Estimated by a model fitted to DFT

Carbon hopping via vacancies in ZrO2 (P21/c) (monoclinic, on O's site, paired with a vacancy of O, charge -2) was studied in ML-r2SCAN, where its diffusion barrier equals 2.97 eV.

Y on Hf moving with a neighbouring V_Hf in charge state -5 in polar orthorhombic HfO2 was studied in ML-r2SCAN, where its rate-limiting migration barrier equals 2.88 eV.

Co in interstitial configuration in charge state 0 in In2O3 (Ia-3) (bixbyite) was studied in surrogate r2SCAN, where its hopping barrier for long-range diffusion equals 0.55 eV.

The +2 state of interstitial Fe in C (Fd-3m) (diamond-cubic) was studied in surrogate HSE06, where its migration enthalpy equals 1.99 eV.